Surrogate-model predictions

estimated r2SCAN+rVV10 run on R-3 La4Ti3O12(0001) on Cmc21 Si2N2O(100) finished: interface separation energy = 1.1 J/m2
estimated r2SCAN+rVV10 run on orthorhombic Nb2B3(010) with a tetragonal TiH2(112) overlayer finished: interface separation energy = 3.9 J/m2
estimated r2SCAN+rVV10 run on monoclinic Pt6Si5(001) with a cubic RuAl(111) overlayer finished: interface separation energy = 5.8 J/m2
estimated r2SCAN+rVV10 run on tetragonal CuBSe2(101) with a rhombohedral perovskite PrAlO3(01-12) overlayer finished: interface separation energy = 1.3 J/m2